- amorphous As71Ge10Te19: ML-r2SCAN with HSE06's shift (remark: a learned potential made the glass; this method failed a lab check) estimated optical gap E_opt from Tauc extrapolation 0.7 eV
- amorphous Cu60Si23Nb17 oxide: ML-r2SCAN with HSE06's shift (remark: a learned potential made the glass; this method failed a lab check) estimated optical gap E_opt from Tauc extrapolation 4.0 eV
- amorphous Si24Te54S22: ML-r2SCAN with HSE06's shift (remark: a learned potential made the glass; this method failed a lab check) estimated optical gap E_opt from Tauc extrapolation 1.0 eV
- glassy Hf₀.₆₉Al₀.₁₈Si₀.₁₃OxNy (N/(N+O) = 0.5): ML-r2SCAN with HSE06's shift (remark: a learned potential made the glass; this method failed a lab check) estimated optical gap E_opt from Tauc extrapolation 3.5 eV
- amorphous Ge47As28Si25: ML-r2SCAN with HSE06's shift (remark: a learned potential made the glass; this method failed a lab check) estimated optical gap E_opt from Tauc extrapolation 0.8 eV
- glassy Al₄₇Se₄₆W₇: ML-r2SCAN with HSE06's shift (remark: a learned potential made the glass; this method failed a lab check) estimated optical gap E_opt from Tauc extrapolation 2.3 eV
- glassy In₂O₃-GeO₂ (40.8 mol% In₂O₃, balance GeO₂): ML-r2SCAN with HSE06's shift (remark: a learned potential made the glass; this method failed a lab check) estimated optical gap E_opt from Tauc extrapolation 2.7 eV
- amorphous As12Sn19Te69: ML-r2SCAN with HSE06's shift (remark: a learned potential made the glass; this method failed a lab check) estimated optical gap E_opt from Tauc extrapolation 0.3 eV
- amorphous Zr51Nb39Y10 oxide: ML-r2SCAN with HSE06's shift (remark: a learned potential made the glass; this method failed a lab check) estimated optical gap E_opt from Tauc extrapolation 4.4 eV
- glassy Ge₂₆Se₃₇Si₃₇: ML-r2SCAN with HSE06's shift (remark: a learned potential made the glass; this method failed a lab check) estimated optical gap E_opt from Tauc extrapolation 1.2 eV
- amorphous Si55Mo45 oxide: ML-r2SCAN with HSE06's shift (remark: a learned potential made the glass; this method failed a lab check) estimated optical gap E_opt from Tauc extrapolation 4.3 eV
- glassy TeO₂-La₂O₃-Ga₂O₃ (24.8 mol% La₂O₃ and 21.2 mol% Ga₂O₃, balance TeO₂): ML-r2SCAN with HSE06's shift (remark: a learned potential made the glass; this method failed a lab check) estimated optical gap E_opt from Tauc extrapolation 3.9 eV
- glassy Ge₄₂Sb₂₂Se₂₁Te₁₅: ML-r2SCAN with HSE06's shift (remark: a learned potential made the glass; this method failed a lab check) estimated optical gap E_opt from Tauc extrapolation 0.4 eV
- amorphous Sc14Ge12Se74: ML-r2SCAN with HSE06's shift (remark: a learned potential made the glass; this method failed a lab check) estimated optical gap E_opt from Tauc extrapolation 1.7 eV
- amorphous Si84Ag16 oxide: ML-r2SCAN with HSE06's shift (remark: a learned potential made the glass; this method failed a lab check) estimated optical gap E_opt from Tauc extrapolation 5.3 eV
- glassy Ta₂O₅-doped ZrO₂ (19 mol% Ta₂O₅): ML-r2SCAN with HSE06's shift (remark: a learned potential made the glass; this method failed a lab check) estimated optical gap E_opt from Tauc extrapolation 4.9 eV